Task: estimate the ML-DFT-r2SCAN result for OSiTe (C2).
Answer: bulk modulus B 15.7 GPa